Within ML-HSE06 + spin-orbit coupling, the Al0.5625Ga0.4375As0.625P0.375/GaAs heterojunction grown on GaAs(001) (remark: this method failed a lab check) is found to have a valence-band edge of Al0.5625Ga0.4375As0.625P0.375 above that of GaAs of -0.45 eV.
Within ML-r2SCAN+rVV10, R-3 CaSnO3(0001) on P3121 Te(10-10) (remark: this method failed a lab check) is found to have a work of separation (WoS) of 0.34 J m⁻².
Within ML-r2SCAN+rVV10, a ZrTe3 (001) (P2_1/m)/MnSe (100) (Fm-3m) junction (remark: this method failed a lab check) is found to have a work of separation (WoS) of 0.43 J m⁻².
Zn0.1875Cd0.8125Se/In0.9375Ga0.0625As0.1875P0.8125 on InP(001) was studied in ML-HSE06 + spin-orbit coupling (remark: this method failed a lab check), where its conduction-band edge of In0.9375Ga0.0625As0.1875P0.8125 above that of Zn0.1875Cd0.8125Se equals 0.14 eV.